{"formula": "Cmmm BiTi₈O₇(010)/P6₃mc CdBr₂(0001) [4H polytype] contact", "xc": "ML-r²SCAN+rVV10 with HSE06 band edges", "remark": "this method failed a lab check", "electron barrier [eV]": -0.12}
{"formula": "Pm3̄m Fe₄N(111)/Pnma SrZrO₃(010) contact", "xc": "ML-r²SCAN+rVV10 with HSE06 band edges", "remark": "this method failed a lab check", "electron barrier [eV]": 1.87}